Machine-learned estimates follow: all values approximate what the named method would give, and none is a calculation or measurement. Some random noise has been added.

ML-DFT-r2SCAN interfacial segregation energy for a single zinc interstitial at the interface that SiGe(100) forms with Y2In (remark: an idealized interface): -2.4 eV.
With the ML-DFT-HSE06 functional, the stepwise interstitial binding energy for the defect in elemental silicon-I made by adding the Ag_i defect to a cluster of four In substituted next to a vacancy (remark: all defects neutral) works out to 1.87 eV.
The short answer is that the ML-DFT-HSE06 total binding energy for a vacancy whose nearest neighbours include three P and one Be in diamond-cubic Ge (Fd-3m, cubic) (remark: all defects neutral) is about 4.8 eV.
Our ML-DFT-HSE06 estimate of the neutral binding energy (referenced to the two isolated neutral defects, positive if pairing is favoured) for single-layer MoTe2 with bismuth on the Te sublattice sitting right next to one nickel atom adsorbed on the sheet is 1.55 eV.
The ML-DFT-HSE06 data give the E_bind for neutral defects (energy cost of separating the pair) for Ag on In's site next to interstitial Cr in bixbyite In2O3 (Ia-3) as about 4.58 eV.
Next is an As–Fe defect pair (AsGe–FeSi) in zinc blende SiGe (compositionally ordered alloy), where ML-DFT-HSE06 puts the pairing energy (neutral pair from neutral constituents, energy cost of separating the pair) at 1.71 eV.
According to ML-DFT-r2SCAN, the bulk-to-interface transfer energy (dopant energy at the best interface site minus that in the semiconductor) for sodium at an interstitial site in the interfacial region of a-Nb0.9Ti0.1O2.45/SiGe(100) (remark: an idealized interface; a learned potential made the glass) equals -3.9 eV.
When Ag(111) in contact with N-terminated Ta2N(-12-11) (ε-Fe2N structure) across an interface containing a sheet density of 1.4e15 nitrogen atoms per cm² (remark: this method has passed no lab check, and failed one on pairs that react) is treated with ML-r2SCAN+rVV10, the relaxed adhesion energy (work per area to split the interface, minimized over which surface keeps the impurity) is 1.0 J/m^2.
Note on an interface between ZrIr3 and SiGe(100) containing the Zr_i defect (remark: an idealized interface): interfacial segregation energy with ML-DFT-r2SCAN is -2.91 eV.
What does ML-DFT-r2SCAN give for the segregation energy (energy change on moving the dopant from inside the semiconductor to its most stable interface site) of the a-Hf0.5Zr0.5O1.45N0.36/Si(100) heterointerface hosting an extra zinc atom between lattice sites (remark: an idealized interface; a learned potential made the glass)? about -1.8 eV.
Within ML-DFT-HSE06, the binding energy of the complex (neutral defects, positive means attraction) for the (Ni$_{\mathrm{Ge}}$ + Sr$_{\mathrm{Ge}}$) complex in diamond-cubic germanium comes to 1.2 eV.
Note on the H-In pair (H_Ge–In_Ge) in zinc-blende Si0.5Ge0.5 (alloy in an ordered configuration): association energy (neutral pair from neutral constituents, positive means attraction) with ML-DFT-HSE06 is 1.5 eV.
Based on ML-DFT-HSE06, the interstitial binding energy (relative to the existing neutral cluster and a distant neutral interstitial, positive if bound) for one boron atom in an interstitial position bound to a vacant site bordered by two Se in substitutional positions in diamond cubic Si is estimated at 3.58 eV.
The ML-DFT-HSE06 pairing energy (energy released on pairing) for neutral defects for Cr on Al's site next to interstitial Cl in α-Al2O3 (R-3c) is 2.9 eV.
Going by ML-DFT-HSE06, the binding energy of the complex (neutral pair from neutral constituents, energy cost of separating the pair) for O on Si's site next to interstitial W in zinc-blende SiGe (F-43m, an ordered alloy) should be about 2.1 eV.
